compound, space group, method, cohesive energy Ec [eV atom⁻¹]
Zr₁₂Po₁₀Te₅P₃, "C2/m, monoclinic", ML-r²SCAN+rVV10, 4.94